Estimated by a model fitted to DFT

Fm-3m Co2FeAl(111) on P6/mmm NbB2(11-20)
functional: estimated r²SCAN+rVV10
separation work: 4.2 J m-2